Machine-learning estimates, not calculations

Pm-3m LaZn(110) on P4/nmm TaMoN(001) by ML-r2SCAN+rVV10 => work of separation 1.9 J/m²
Li3TaO4(001) with a Ti2C(100) overlayer by ML-r2SCAN+rVV10 (remark: this method failed a lab check: work of separation) => work of separation 2.9 J/m²
Fm-3m NiO(100) on Fd-3m ZnAl2O4(100) by ML-r2SCAN+rVV10 => work of separation 1.3 J/m²
MgCu2(111) with a ZrB2(0001) overlayer by ML-r2SCAN+rVV10 => work of separation 3.8 J/m²
Co2MnSi(111) with a fcc Co(110) overlayer by ML-r2SCAN+rVV10 => work of separation 5.1 J/m²
BaTe(100) with a TaC(100) overlayer by ML-r2SCAN+rVV10 (remark: this method failed a lab check: work of separation) => work of separation 0.7 J/m²
ScAuSn(110) with a Pt2Ge(11-21) overlayer by ML-r2SCAN+rVV10 (remark: this method failed a lab check: work of separation) => work of separation 2.8 J/m²
Pm-3m KTaO3(110) on P63/mmc GaSe(0001) by ML-r2SCAN+rVV10 => work of separation 0.3 J/m²
Im-3m Ta(100) on I4/m Nb4N5(001) by ML-r2SCAN+rVV10 => work of separation 3.7 J/m²
P3121 Te(10-10) on Fddd Sc2S3(001) by ML-r2SCAN+rVV10 => work of separation 0.4 J/m²
P63/mmc Tb(0001) on Fm-3m Na2Se(111) by ML-r2SCAN+rVV10 (remark: this method failed a lab check: work of separation) => work of separation 0.6 J/m²
Fm-3m ZrN(100) on Ibam Ba2ZnSb2(010) by ML-r2SCAN+rVV10 (remark: this method failed a lab check: work of separation) => work of separation 0.9 J/m²
CuAu3(100) with a BaPd(010) overlayer by ML-r2SCAN+rVV10 => work of separation 1.9 J/m²
MoC(11-20) with a TiSe(10-10) overlayer by ML-r2SCAN+rVV10 => work of separation 2.4 J/m²
Ag2O(100) with a SrWO4(001) overlayer by ML-r2SCAN+rVV10 => work of separation 0.9 J/m²
Rb2Se(110) with a FePt(001) overlayer by ML-r2SCAN+rVV10 (remark: this method failed a lab check: work of separation) => work of separation 1.1 J/m²